Predictions of a model fitted to DFT for real and hypothetical materials

* monoclinic Rb₄NaVWO₄F₈ in Cm: ML-HSE06 estimated bandgap 4.87 eV
* rhombohedral MgZn₃(CO₃)₄ in R32: ML-HSE06 estimated bandgap 6.06 eV
* triclinic Sb₁₀H₃Br₂Cl₂IN₂ in P1̄: ML-HSE06 estimated bandgap 1.13 eV
* cubic LiBa₄B₃N₆ in Im3̄m: ML-G0W0 with spin-orbit coupling estimated bandgap 3.69 eV
* monoclinic Sc₄ZnAgO₂ in P2₁/m: ML-HSE06 estimated bandgap 0.00 eV
* monoclinic TbCdP₆N₁₁O₅ in C2: ML-HSE06 (remark: 4f levels left out) estimated bandgap 5.06 eV
* rhombohedral NaLiLa₂Se₄ in R3m: ML-HSE06 estimated bandgap 2.58 eV
* K2Ga2Se3 in C2/m: ML-HSE06 estimated bandgap 2.12 eV